Estimated by a model fitted to DFT

{"formula": "ZrO2", "sg": "P42/nmc", "case": "Ca(i) with charge +2, tetragonal", "xc": "surrogate r2SCAN", "long-range migration barrier [eV]": 2.05}